Task: estimate the ML-r2SCAN result for Al2MgTi3O10 (space group I-4m2).
Answer: largest clamped film e31f 0.174 C/m²

Q: What does ML-r2SCAN shifted to the HSE06 gap give for FO3TlU (space group #11)?
A: The birefringence at long wavelengths is 0.135.